cubic BiAgY2 (Fm-3m)
functional: ML-DFT-r2SCAN
√⟨v_F²⟩: 4.3 ×10⁵ m/s

ReRuOs (P21/m)
functional: ML-DFT-r2SCAN
√⟨v_F²⟩: 5.7 ×10⁵ m/s